Values estimated by a neural network:

Sc3Si6N11(111) surface [P4bm]; ML-r²SCAN+rVV10; surface energy: 2.2 J/m2